Within ML-r2SCAN+rVV10, hexagonal AuSn (101̄1) on an orthorhombic PtSi (101) substrate (remark: this method failed a lab check) is found to have a work of separation per unit area of 2.13 J/m².
Within ML-r2SCAN+U, ZnMnCl₆ [#163] (for T = 300 K) is found to have an isotopically pure κ_ph of 2.00 W/(m·K).